Estimates from a network trained on simulations for known or invented materials (not calculations):

1. ULi₁₂N₆ (R3̄): ML-DFT-r2SCAN hole eff. mass 2.59 m_e
2. BaSr3O4 (Pm-3m): ML-DFT-r2SCAN bulk elastic modulus 87 GPa
3. Mo3Ga on amorphous HfO2: ML-DFT-r2SCAN (remark: a learned potential made the glass) unrelaxed work of adhesion 1.68 J m-2
4. IrHfSr₄O₈ (Cmmm): ML-DFT-HSE06 predicted band gap E_g 1.49 eV
5. Ga₄CuIrY₂ (Amm2), neutral Y monovacancy (VY), Y-rich: ML-DFT-r2SCAN ΔE_f 3.52 eV
6. (101̄1)-oriented Mg₄Sm₃LaSi₄ surface (P6/mmm): ML-RPBE RPBE-calculated adsorption energy E_ads for OH -2.03 eV
7. Mg₁₆Co₇Sc₆ (Fm3̄m), neutral Sc monovacancy (VSc), Sc-rich: ML-DFT-r2SCAN ΔE_f 1.98 eV
8. Cu₂Sc₅Te (I4/mcm): ML-DFT-r2SCAN plasma energy 1.90 eV
9. PtAu on top of Al₂O₃: ML-DFT-r2SCAN (remark: a learned potential made the glass) unrelaxed work of adhesion 0.76 J m-2
10. Ru (ruthenium) (P6₃/mmc), Ga as a dilute alloying solute: ML-DFT-r2SCAN E_sol relative to the pure solute element -0.06 eV
11. (111)-oriented In₄RhMg surface (I4/mcm): ML-RPBE RPBE adsorption energy of H -0.06 eV
12. (201̄)-oriented Ba₇Ni₅ surface (C2/m): ML-DFT-r2SCAN work function φ 2.37 eV
13. TaTiMnO₆ (P4₂nm): ML-DFT-HSE06 predicted band gap E_g 2.60 eV
14. Ir₃NiSr₂Sb₄ (P4̄m2): ML-DFT-r2SCAN plasma energy 3.83 eV
15. C2/m BiS2(10-1) on Pnma YF3(101): ML-r²SCAN+rVV10 with HSE06 band edges E_v(film) - E_v(substrate) 5.23 eV
16. Ar(111) [Fm3̄m]/ZrGe₂(001) [Cmcm]: ML-r²SCAN+rVV10 (remark: this method failed a lab check) work of separation (WoS) 0.21 J m-2